## PrBr3 (space group P63/m)
ML-r2SCAN+rVV10 results
electron mass (in the ab plane): 1.96 m_e

## cubic Na3Zn(CO3)2Cl (space group Fd-3)
ML-DFT (r2SCAN) results
distance to the next conduction band: 0.66 eV